Every entry in this file is a machine-learned estimate of what the listed functional would return, not a calculated or measured result. Some random noise has been added.

The ML-HSE06 result for the interstitial binding energy (relative to the existing neutral cluster and a distant neutral interstitial, positive if bound) of interstitial Au bound to a vacancy with three Te on neighbouring lattice sites in diamond-cubic Ge (Fd-3m) is about 2.3 eV.
If ML-r2SCAN+rVV10 is used for the TiAl(101)-on-baddeleyite-type HfO2(-111) interface carrying 9.9e14 Cl atoms per square centimetre (remark: this method failed a lab check: a work of adhesion's change between two substrates), the resulting relaxed film-substrate work of separation is 0.4 J/m2.
We consider the defect in diamond cubic elemental silicon made by adding an extra Ti atom between lattice sites to the vacancy-centred Sb3V cluster, for which the ML-HSE06 interstitial binding energy (relative to the existing neutral cluster and a distant neutral interstitial, positive if bound) is about 1.8 eV.
The value we adopt for the ML-HSE06 pair binding energy (neutral defects, positive means attraction) of hafnium on a lattice site paired with a niobium interstitial defect in silicon is about 1.19 eV.
